Predictions of a model fitted to DFT for possibly hypothetical materials (not calculations):

We ran an ML model of the study of adsorption in HSE06 (starting from r²SCAN's structures) on the (01-18) face of Sr4Ba3O7 (space group R-3m, no. 166) and found that its energy of adsorption of OH from the Heyd–Scuseria–Ernzerhof (HSE06) functional is 1.04 eV.
When the (0 1 1) face of NiMgCuF6 (space group C2/c, no. 15) (from the bulk band edges) is calculated with ML-r²SCAN+U, the ionization potential (IP) is 7.64 eV.
We ran ML-r2SCAN on the (0001) surface of Na2MgB4 (space group R-3m) and found that its work function is 3.53 eV.
When RhCoSrO6 (space group P1, no. 1) is calculated with ML-HSE06, on the structure from r²SCAN+U, the high-frequency dielectric constant is 7.58.
When the Ta2Se(001) [P4/nmm]/AgLaOS(001) [P4/nmm] contact, fit 4 is calculated with ML-r²SCAN+rVV10 with HSE06 band edges (remark: this method failed a lab check), the n-type barrier height is 1.84 eV.
We ran ML-r²SCAN+rVV10 on amorphous Sn42Zn41Ag17 oxide (remark: a learned potential made the glass) and found that its E-modulus is 103 GPa.
When the (1 0 0) face of Sr2Ba3Ge2As6 (space group C2/c, no. 15) is calculated with ML-r2SCAN, the ionization potential (IP) is 3.26 eV.
We ran ML-r2SCAN on Sc5Si3 in contact with AlGaN2(10-10) and found that its specific interface energy γ_i is -0.23 J/m².
We ran ML-r²SCAN+rVV10 on SnC2O6 (space group R-3, no. 148) and found that its CBM effective mass is 0.90 mₑ.
We ran ML-r²SCAN with HSE06's shift on amorphous Ni67Y33 oxide (remark: a learned potential made the glass; this method failed a lab check) and found that its estimated Tauc gap is 4.08 eV.
When amorphous silicon barium magnesium oxynitride (Ba/(Si+Ba+Mg) = 0.19, Mg/(Si+Ba+Mg) = 0.11, N/(N+O) = 0.29) is calculated with ML-r²SCAN+rVV10 (remark: a learned potential made the glass), the per-atom formation energy is -2.48 eV atom⁻¹.
We ran ML-HSE06 on NiPtCuSb (space group R-3m) and found that its estimated energy gap is 0.00 eV.
We ran ML-r²SCAN with HSE06's shift on amorphous hafnium lanthanum oxynitride (La/(Hf+La) = 0.17, N/(N+O) = 0.11) (remark: a learned potential made the glass; this method failed a lab check) and found that its estimated Tauc gap is 4.27 eV.
When SnS2(0001) [P-3m1]/Ca3VN3(100) [Cmcm] is calculated with ML-r²SCAN+rVV10 with HSE06 band edges, the valence band offset ΔE_v (positive if lower in Ca3VN3) is -1.43 eV.
When P63mc CdBr2(0001) [4H polytype] on Fm-3m ThO2(110) is calculated with ML-r²SCAN+rVV10 with HSE06 band edges, the valence band offset ΔE_v (positive if lower in ThO2) is -2.14 eV.
We ran ML-r2SCAN on the (02-21) face of Cd2KIO6 (space group R3, no. 146) and found that its surface energy is 0.76 J/m².
When a P vacancy (V_P) in CsPO2 (space group P6_3/mmc, no. 194) is calculated with ML-HSE06 (remark: further charges may be stable), the (0/-1) defect level above the top of the valence band is 2.12 eV.
We ran ML-r²SCAN with HSE06's shift on amorphous Ti0.77Al0.16B0.07O1.89 (remark: a learned potential made the glass; this method failed a lab check) and found that its estimated Tauc gap is 4.05 eV.
We ran ML-r2SCAN on AlLa2O (space group P6_3/mmc, no. 194) and found that its rigidity modulus is 30.4 GPa.
When the Zr2Si(001) [I4/mcm]/InF3(10-14) [R-3c] contact, fit 2 is calculated with ML-r²SCAN+rVV10 with HSE06 band edges (remark: this method failed a lab check), the n-type barrier height is 0.22 eV.
When Mg5Sn3(CN2)2N6 (space group R-3m) (temperature: 300) is calculated with ML-r2SCAN, the average LTC at 300 K excluding isotope scattering, from r2SCAN Boltzmann transport calculations is 11.4 W/m·K.
When amorphous Al0.38Hf0.36Ti0.26O1.81 is calculated with ML-r²SCAN+rVV10 (remark: a learned potential made the glass), the per-atom formation energy is -3.44 eV atom⁻¹.
We ran ML-HSE06 on a learned potential's paths on migration of the O vacancy in BaO (space group P4/nmm, no. 129) (ion charge: -2, path: the easiest) and found that its migration barrier is 0.56 eV.
When amorphous silicon hafnium titanium oxynitride (Hf/(Si+Hf+Ti) = 0.29, Ti/(Si+Hf+Ti) = 0.09, N/(N+O) = 0.17) is calculated with ML-r2SCAN (remark: a learned potential made the glass), the ΔE_form is -2.66 eV atom⁻¹.
When the Ti2AlC(0001) [P6_3/mmc]/InSb(111)A [F-43m] contact is calculated with ML-r²SCAN+rVV10 with HSE06 band edges (remark: this method failed a lab check), the n-type barrier height is -0.06 eV.
We ran ML-r²SCAN+rVV10 on Im-3m Mo(110) on Cmcm TaB(001) (remark: this method failed a lab check) and found that its work of separation is 5.11 J/m².
When Sc4Ge3O12 (space group Fmmm, no. 69) is calculated with ML-r2SCAN, the average LTC at 300 K excluding isotope scattering, from r2SCAN Boltzmann transport calculations is 6.1 W/m·K.
We ran ML-r²SCAN with HSE06 band edges on Ga on Si's site in BaSi7N10 (space group Pc) (in the growth that favours it most) (remark: further charges may be stable) and found that its midgap formation energy is 0.63 eV.
When La5VHf4 (space group P4/m, no. 83) is calculated with ML-r2SCAN, the estimated energy gap is 0.00 eV.
We ran ML-r²SCAN+rVV10 on the (11-23) face of Fe12Sb5 (space group R32, no. 155) and found that its surface energy is 1.23 J/m².
When In3Na3SiTe4Se4 (space group P4_122, no. 91) is calculated with ML-r²SCAN+rVV10, the rigidity modulus is 12.2 GPa.
We ran ML-HSE06 on Zn2AlSiGeP5 (space group Pca2_1, no. 29) and found that its high-frequency dielectric constant is 8.8.